Calculated results with some random noise added

* monoclinic hafnium(IV) oxide, hafnium-site lutetium neighboring hafnium-site magnesium: approximate HSE06 (remark: the host may rearrange around Lu_Hf–Mg_Hf(+2); the host may rearrange around Lu_Hf–Mg_Hf(+1)) ε(2+/1+) − E_v 0.29 eV
* B3 aluminium arsenide, arsenic-site oxygen: approximate HSE06 ε(0/1-) − E_v 1.31 eV
* rhombohedral lanthanum aluminium oxide, aluminum-site magnesium neighboring aluminum-site silicon: approximate HSE06 ε(2+/1+) − E_v 0.67 eV
* zinc-blende carborundum, silicon-site vanadium: approximate HSE06 ε(1+/0) − E_v 1.06 eV
* sinoite (disilicon dinitride oxide), oxygen-site fluorine neighboring a nitrogen-site vacancy: approximate HSE06 (remark: F_O–v_N(0) can rearrange into a lower defect; F_O–v_N can rearrange into a lower defect) ε(2+/0) − E_v 2.05 eV
* β-trisilicon tetranitride, silicon-site hafnium neighboring a nitrogen-site vacancy: approximate HSE06 ε(2-/3-) − E_v 5.78 eV
* h-boron nitride, boron-site magnesium neighboring an interstitial hydrogen atom: approximate HSE06 ε(1+/0) − E_v 0.8 eV
* α-aluminum(III) oxide (#167), aluminum-site titanium neighboring aluminum-site zirconium: approximate HSE06 ε(2+/1+) − E_v 3.66 eV
* diamond cubic elemental silicon (#227), aluminum at a substitutional site neighboring gold at a substitutional site: approximate HSE06 ε(1+/0) − E_v 0.05 eV
* zinc-blende indium monophosphide (#216), indium-site silicon neighboring an indium-site vacancy: approximate HSE06 (remark: Si_In–v_In can rearrange into a lower defect) ε(0/1-) − E_v 0.93 eV
* cubic diamond (carbon), silicon at a substitutional site neighboring silicon at a substitutional site: approximate HSE06 ε(0/2-) − E_v 4.89 eV
* CaF₂ (calcium difluoride) (#225), calcium-site lanthanum neighboring a fluorine interstitial: approximate HSE06 (remark: the host may rearrange around La_Ca–F_i(-1)) ε(0/1-) − E_v 9.05 eV
* monoclinic gallium sesquioxide, oxygen-site chlorine neighboring gallium-site zinc: approximate HSE06 ε(1+/0) − E_v 0.64 eV
* wurtzite aluminium nitride (#186), aluminum-site calcium neighboring aluminum-site hafnium: approximate HSE06 ε(2+/1+) − E_v 0.13 eV
* α-quartz silicon(IV) oxide (#154), silicon-site aluminum neighboring oxygen-site nitrogen: approximate HSE06 ε(1-/2-) − E_v 5.56 eV
* HfZrO₄ (hafnium zirconate) (#7), hafnium-site gallium neighboring zirconium-site lanthanum, ordered alloy structure: approximate HSE06 (remark: some electrons of Ga_Hf–La_Zr(-4) may be the host's own; the host may rearrange around Ga_Hf–La_Zr(-4)) ε(2-/4-) − E_v 5.95 eV